Estimated by a model fitted to DFT

compound  space group  case  functional  remark  result
germanium-I  -  substitutional B adjacent to substitutional vanadium  estimated HSE  -  complex binding energy for (B_Ge–vanadium_Ge)^{2-} from B_Ge^{-} + vanadium_Ge^{-} (positive means attraction) -0.25 eV
HfO2  Pca21  single W atom replacing Hf directly beside substitutional Sc on the Hf site  ML-estimated HSE06  shallow levels aren't counted  transition level above valence band (+1/0) 3.18 eV
4H-SiC  P63mc  interstitial H atom with In on the C sublattice as its nearest neighbour  estimated HSE06  shallow levels aren't counted  transition level above valence band (0/-2) 2.74 eV
Ta  Im-3m  N migration by the vacancy mechanism, bcc, on Ta's site, paired with a vacancy of Ta  ML-predicted r2SCAN  -  migration enthalpy 1.39 eV
InGaZnO4  P2/m  Sb_In-Sr_Ga complex, an ordered alloy  estimated HSE06  -  binding energy (positive if they attract) (Fermi level at mid-gap) 0.65 eV
zinc-blende GaAs  -  1NN complex of substitutional Al on the Ga site with a single Zn atom replacing Ga  estimated HSE06  -  binding energy (positive if they attract) (Fermi level at the conduction band's bottom) 0 eV
tungstenite (WS2)  P63/mmc  Ta-on-W substitution and Be substituting for W on neighbouring sites  ML-HSE06  -  binding energy (positive if they attract) (Be_W(-1) + Ta_W(-1) → Be_W–Ta_W(-2)) -0.23 eV
wurtzite ZnO  P63mc  Mg_Zn-N_i pair  estimated HSE06  -  binding energy at E_F = the conduction band's bottom 0.27 eV
argutite (GeO2)  -  Te_O substitutional defect next to P substituting for O  ML-estimated HSE06  shallow levels aren't counted  +7/+5 thermodynamic level (from VBM) 0.08 eV
diamond cubic Si  -  nearest-neighbour configuration of the B-on-Si substitution and one S atom in place of a host Si atom  estimated HSE06  shallow levels aren't counted  position of the +1/0 level above the VBM 0.84 eV
zinc-blende BAs  -  complex of Hf in place of one B atom and the B vacancy  surrogate HSE06  shallow levels aren't counted  E(+1/0) − E_VBM 0.22 eV
2H-AlN  -  H_i defect next to Ta occupying one Al site  ML-estimated HSE06  shallow levels aren't counted  transition level above valence band (0/-1) 5.01 eV
bixbyite In2O3  Ia-3  Ca_In-Mo_In complex  ML-HSE06  -  binding energy (positive if they attract) (Fermi level at mid-gap) 1.37 eV
MgO  -  interstitial Co atom with charge +2, rock-salt  ML-r2SCAN  -  migration barrier 0.56 eV
α-Al2O3  -  Cd_Al-Sn_Al complex  ML-estimated HSE06  -  binding energy (positive if they attract) (Cd_Al(-1) + Sn_Al(+1) → Cd_Al–Sn_Al(0)) 0.59 eV
HfZrO4  Pc  beryllium at a hafnium site next to a vacant oxygen site, an ordered alloy  ML-predicted HSE06  -  complex binding energy for total charge +2 1.82 eV